{"compound": "potassium manganese fluoride (111) [Pm-3m] grown on zinc silicon nitride (010) [Pna2_1]", "method": "ML-r2SCAN+rVV10 with HSE06 band edges", "valence band offset Ev(KMnF3) − Ev(ZnSiN2) [eV]": -0.06}
{"compound": "potassium iodide (100) [Fm-3m] grown on silver gallium telluride (110) [I-42d]", "method": "ML-r2SCAN+rVV10 with HSE06 band edges", "valence band offset Ev(KI) − Ev(AgGaTe2) [eV]": -1.56}
{"compound": "indium phosphide (110) [F-43m] grown on dicopper tin trisulfide (010) [Cc]", "method": "ML-r2SCAN+rVV10 with HSE06 band edges", "valence band offset Ev(InP) − Ev(Cu2SnS3) [eV]": -0.44}
{"compound": "hafnium disulfide (0001) [P-3m1] grown on CaGeN2(001) [I-42d]", "method": "ML-r2SCAN+rVV10 with HSE06 band edges", "valence band offset Ev(HfS2) − Ev(CaGeN2) [eV]": -0.13}
{"compound": "tellurium(10-10) [P3_121] grown on gallium arsenide (111)A [F-43m], fit 2", "method": "ML-r2SCAN+rVV10 with HSE06 band edges", "valence band offset Ev(Te) − Ev(GaAs) [eV]": 0.35}
{"compound": "germanium difluoride (100) [P2_12_12_1] grown on gallium phosphide (100) [F-43m]", "method": "ML-r2SCAN+rVV10 with HSE06 band edges", "valence band offset Ev(GeF2) − Ev(GaP) [eV]": -1.84}
{"compound": "BaMg2P2(0001) [P-3m1] grown on silicon nitride (10-10) [P31c]", "method": "ML-r2SCAN+rVV10 with HSE06 band edges", "valence band offset Ev(BaMg2P2) − Ev(Si3N4) [eV]": 1.42}
{"compound": "I4/mmm Ba4Sb2O(001) on Pca21 HfO2(110)", "method": "ML-r2SCAN+rVV10 with HSE06 band edges", "valence band offset Ev(Ba4Sb2O) − Ev(HfO2) [eV]": 3.96}
{"compound": "zinc germanium arsenide (110) [I-42d] grown on sodium chloride (100) [Fm-3m]", "method": "ML-r2SCAN+rVV10 with HSE06 band edges", "valence band offset Ev(ZnGeAs2) − Ev(NaCl) [eV]": 2.94}
{"compound": "cadmium sulfide (110) [F-43m] grown on gallium oxide (100) [C2/m]", "method": "ML-r2SCAN+rVV10 with HSE06 band edges", "valence band offset Ev(CdS) − Ev(Ga2O3) [eV]": 1.62}
{"compound": "strontium metaantimonate (10-12) [P-31m] grown on bismuth oxyselenide (103) [I4/mmm]", "method": "ML-r2SCAN+rVV10 with HSE06 band edges", "valence band offset Ev(SrSb2O6) − Ev(Bi2O2Se) [eV]": -2.64}
{"compound": "Cu2CdGeTe4(001) [I-42m] grown on barium titanate (11-20) [R3m]", "method": "ML-r2SCAN+rVV10 with HSE06 band edges", "valence band offset Ev(Cu2CdGeTe4) − Ev(BaTiO3) [eV]": 2.83}